Machine-learning estimates for real and hypothetical materials (not first-principles results).

With ML-r2SCAN+D3, we obtain for amorphous Ge32Se21S47 (remark: a learned potential made the glass) a formation energy E_f of -0.23 eV atom⁻¹.
With ML-r²SCAN, we obtain for NaYIrO4 (P21/c) a predicted band-gap energy of 0.09 eV.
With ML-HSE06+SOC, we obtain for Ge0.96875Sn0.03125/Si0.0625Ge0.9375 on GaAs(001) (remark: this method failed a lab check) a band offset VBM(Ge0.96875Sn0.03125) − VBM(Si0.0625Ge0.9375) of 0.12 eV.
With ML-r²SCAN, we obtain for Sr40In28Ga7Si4Ge (No. 156) a shear modulus μ of 21.3 GPa.
Calculations on the (010) surface of Ag2CdSiSeS3 (No. 7) (from the bulk band edges) with ML-r2SCAN+rVV10 yield an IP of 5.99 eV.
Calculations on Ti and Pd on each other's sites in BaPd2Ti2 (P4/mmm) (charge: 0) with ML-r²SCAN yield a ΔE for site exchange of a nearby atom pair of 1.38 eV.
Calculations on amorphous Bi37La35Fe28 oxynitride with 16% N with ML-r2SCAN+rVV10 (remark: a learned potential made the glass) yield a mass density ρm of 6.86 g/cm3.
With ML-r²SCAN, we obtain for a dilute Co solute in Y (P63/mmc) a solution energy referenced to the solute's elemental chemical potential of 0.96 eV.
Calculations on the junction between SiGe (75% Ge) and SiGe (93.75% Ge) on GaAs(110) with ML-HSE06+SOC (remark: this method failed a lab check) yield a band offset CBM(Si0.0625Ge0.9375) − CBM(Si0.25Ge0.75) of 0.00 eV.
With ML-r²SCAN, we obtain for a dilute Se impurity in Ge (No. 229) a solution energy referenced to the solute's elemental chemical potential of 0.18 eV.
With ML-r²SCAN, we obtain for Sr6Mg23Bi (No. 225) a predicted band-gap energy of 0.00 eV.
With ML-r²SCAN, we obtain for Sr2Ir3CuGa4 (P-4m2) an unscreened plasma frequency of 3.95 eV.
Calculations on S incorporated on the N sublattice (SN) in GaN (No. 225) with ML-r2SCAN with HSE06 band edges (remark: further charges may be stable) yield a trap level Et − Ev (0/−1) of 2.51 eV.
Calculations on N incorporated on the S sublattice (NS) in ZrS2 (No. 164) with ML-r2SCAN+rVV10 with HSE06 band edges (remark: further charges may be stable) yield a trap level Et − Ev (0/−1) of 0.01 eV.
With ML-r²SCAN, we obtain for ZrCo2 (No. 194) an unscreened plasma frequency of 2.58 eV.
Calculations on the (112) surface of PdCu4Al5 (P4/mmm) with ML-r²SCAN yield a work function φ of 4.56 eV.
With ML-r2SCAN with hybrid band edges, we obtain for Si3Ge covered by a-Y0.8Zr0.2O1.6 (remark: a learned potential made the glass; this method failed a lab check) an electron injection barrier of 1.86 eV.
Calculations on the (100) surface of La5W2O12 (No. 81) with ML-RPBE yield a chlorine adsorption energy calculated with the RPBE functional of -2.42 eV.
With ML-r2SCAN+rVV10, we obtain for Li2InGaS4 (No. 82) a shear modulus μ of 20.4 GPa.
Calculations on the (0001) surface of Hf3C2 (No. 167) with ML-r²SCAN yield a surface energy of 2.32 J/m².
With ML-r²SCAN, we obtain for the ZnO(0001)–Zr5Si3 interface an interface energy per unit area of -2.87 J/m².
With ML-r²SCAN, we obtain for the (001) surface of Y2ZnGeO6 (No. 14) (from the bulk band edges) an IP of 5.59 eV.
Calculations on amorphous Ge70Sn17Mg13 oxide with ML-r2SCAN+rVV10 (remark: a learned potential made the glass) yield a mass density ρm of 4.45 g/cm3.
Calculations on YMg21Sc9Al8Cu (No. 1) with ML-r²SCAN yield a shear modulus μ of 34.8 GPa.